{"compound": "FeMg3O4 (iron magnesium oxide)", "space_group": "Fm-3m, no. 225", "system": "(111) surface plane", "method": "ML-r²SCAN", "VBM depth below vacuum [eV]": 3.04}